Predictions of a model fitted to DFT for possibly hypothetical materials (not calculations)

When W7Al5 (space group C2/m) is calculated with ML-r2SCAN meta-GGA, the formation energy is -0.04 eV/atom.

We ran ML-r2SCAN+U+rVV10 on Mg3Ni3Sb10I6O18 (space group Cmcm) and found that its electron effective mass is 2.14 m_e.

We ran ML-HSE06 + spin-orbit coupling on the In0.4375Al0.5625As/Hg0.4375Cd0.5625Se interface on a (001) InP substrate (remark: this method failed a lab check) and found that its electron barrier from the first layer into the second is -1.11 eV.

When a (110)-oriented La4P3Se surface (space group #65) is calculated with ML-RPBE, the adsorption energy of OH by RPBE is -1.56 eV.

When P63mc BeO(10-10) on I4/mmm Rb2HgO2(001) is calculated with ML-r2SCAN+rVV10 with HSE06 band edges, the valence offset (film less substrate) is -4.44 eV.

When In0.4375Ga0.5625As/Al0.25Ga0.75As0.875P0.125 on GaAs0.7P0.3(110) is calculated with ML-HSE06 + spin-orbit coupling (remark: this method failed a lab check), the electron barrier from the first layer into the second is 0.55 eV.

When ZnCd4S5 (space group R3m) is calculated with ML-r2SCAN and r2SCAN+rVV10, the static dielectric constant is 8.9.

We ran ML-HSE06 + spin-orbit coupling on In0.0625Ga0.9375As/GaAs0.6875P0.3125 on InP(001) (remark: this method failed a lab check) and found that its hole barrier from the first layer into the second is 0.03 eV.